Estimated by a model fitted to DFT

Crystal	Functional	Remark	Interfacial work of separation [J/m2]
inverse perovskite Ti3InN(100)/trigonal Ge2As2Te5(0001) interface	ML-estimated r²SCAN+rVV10	this method failed a lab check: work of separation	2